None of the values below was calculated or measured; each is a machine-learned estimate of what the named method would yield. Some random noise has been added.

For Ni(001) in contact with TiO2-ended cubic perovskite-type BaTiO3(001) across an interface containing B at an areal density of 12.6 nm^-2 (remark: not checked against measurements), we find the ML-estimated r2SCAN work of separation (relaxed separated slabs minus the joined interface, per unit area, with the impurity on its preferred side) to be 2.07 J/m2.
The complex binding energy (sum of the two neutral formation energies minus that of the neutral pair) obtained with ML-estimated HSE06 for the first-neighbour pair formed by one Cl atom in an interstitial position and a single Sc interstitial in silicon is 1.57 eV.
The table lists the ML-estimated r2SCAN relaxed work of separation (cost per unit area of detaching the film, with the impurity on the more favourable face) for the Ta(110)/tetragonal zirconia-type HfO2(001) junction incorporating O at an areal density of 7.9 nm^-2 (remark: not checked against measurements) as 1.27 J/m².
Method: ML-estimated HSE06; property: capture energy (drop in energy on adding one neutral interstitial to the neutral cluster); structure: a single S interstitial added to the vacancy-dopant cluster C2V in Si (Fd-3m); value: 5.1 eV.
